Approximate values from a learned model (not calculations).

[ML-r2SCAN] Li2CdAsO4F (Pnma, no. 62): static permittivity = 8.5
[ML-r2SCAN+U, with HSE06's ε∞] CaMnC2O6 (P6_3/m, no. 176): static permittivity = 8.7
[ML-r2SCAN+U+rVV10 and HSE06] Bi2CoO7S (Pbcm, no. 57): static permittivity = 18.8
[ML-r2SCAN] Sr2BrClF2 (P4mm, no. 99): static permittivity = 8.1
[ML-HSE06] YAsO4 (Cmcm, no. 63): static permittivity = 9.3
[ML-r2SCAN] xenotime TmPO4: static permittivity = 8.5
[ML-PBEsol+U] SbP5O14 (Pnma, no. 62): static permittivity = 9.2
[ML-r2SCAN] K2Zn(H2P2O7)2·2H2O (P-1): static permittivity = 5.65
[ML-r2SCAN and HSE06] GaTaF6 (Ia-3): static permittivity = 14.5
[ML-r2SCAN] Na2KPO4 (Pna2_1, no. 33): static permittivity = 6.38
[ML-r2SCAN+U and HSE06] Na3Co(CO3)(PO4) (P21): static permittivity = 6.6
[ML-r2SCAN+U and HSE06] SnCo3Ba2F17 (P-1, no. 2): static permittivity = 8.9
[ML-r2SCAN and r2SCAN+rVV10] Bi8AlMg12Rb6Sb3 (P-3, no. 147): static permittivity = 13.4
[ML-r2SCAN] skinnerite (Cu3SbS3): static permittivity = 14.0
[ML-r2SCAN] HgGa4As4S (R3m): static permittivity = 15.2
[ML-r2SCAN+D4] WCdTeO6 (P-42_1m, no. 113): static permittivity = 24.3